# ML estimates for materials that may not exist (not calculations)

| Compound | Space group | Method | Predicted logarithmic volume derivative of the minimum direct bandgap [eV] |
|---|---|---|---|
| MgSr4S5 | P3m1 | ML-DFT (r2SCAN) | 1.54 |
| monoclinic thallium(III) bromide | C2/m | ML-r2SCAN+rVV10 | 1.30 |
| tetragonal lithium magnesium fluoride (Li2MgF4) | P4_122 | ML-DFT (r2SCAN) | -6.38 |
| triclinic N11H14OTe | P-1 | ML-r2SCAN+rVV10 | 0.96 |